Surrogate-model predictions

With ML-estimated HSE06, we obtain for Sb on Zn's site next to interstitial Be in wurtzite ZnO in P63mc (remark: shallow levels aren't counted) a transition level (3+/5+) above Ev of 0.9 eV. Calculations on S migration by the interstitial mechanism in YF3 in Pnma (orthorhombic, charge -2) with estimated r2SCAN yield a migration barrier of 1.18 eV. Calculations on a Li substitutional on Al paired with a Te substitutional on O in alpha-Al2O3 with ML-predicted HSE06 (remark: shallow levels aren't counted) yield a transition level (0/2+) above Ev of 2.15 eV. Calculations on Sc on Ga's site next to a vacancy of Zn in InGaZnO4 in P2/m (an ordered alloy) with ML-predicted HSE06 yield a binding energy Eb (positive if bound) for Sc(Ga)^× + V(Zn)^• → (Sc(Ga)-V(Zn))^• of -0.03 eV. With ML-HSE06, we obtain for Ta on Hf's site next to interstitial Na in HfO2 in Pca21 (remark: shallow levels aren't counted) a triple acceptor level (3-/2-) above Ev of 5.24 eV. With ML-estimated HSE06, we obtain for an In substitutional on Si paired with a P substitutional on Si in beta-Si3N4 a binding energy Eb (positive if bound) for In(Si)^× + P(Si)^• → (In(Si)-P(Si))^• of 0.38 eV. With ML-estimated HSE06, we obtain for Cu on Ca's site next to Ta on Ca's site in CaF2 in Fm-3m a binding energy Eb (positive if bound) for Cu(Ca)^× + Ta(Ca)^••• → (Cu(Ca)-Ta(Ca))^••• of 0.51 eV. Calculations on a substitutional Si impurity paired with a substitutional Ti impurity in diamond-cubic Ge in No. 227 with ML-HSE06 yield a binding energy Eb (positive if bound) for Fermi energy at mid-gap of -0.01 eV. Calculations on a W substitutional on In paired with vanadium at an interstitial site in bixbyite In2O3 in No. 206 with ML-estimated HSE06 yield a binding energy Eb (positive if bound) for Fermi energy at the conduction band edge of 0.09 eV. With estimated HSE06, we obtain for Cl at an interstitial site paired with K at an interstitial site in rutile GeO2 a binding energy Eb (positive if bound) for Cl(i)′ + K(i)^• → (Cl(i)-K(i))^× of 0.88 eV. Calculations on an Ag substitutional on Zr paired with a W substitutional on Hf in HfZrO4 in No. 7 (atomically ordered alloy) with surrogate HSE06 (remark: shallow levels aren't counted) yield a double acceptor level (2-/-) above Ev of 3.62 eV. Calculations on a Nb substitutional on Zr paired with N at an interstitial site in baddeleyite (ZrO2) with estimated HSE06 yield a binding energy Eb (positive if bound) for Nb(Zr)^× + N(i)′′ → (Nb(Zr)-N(i))′′ of 0.35 eV.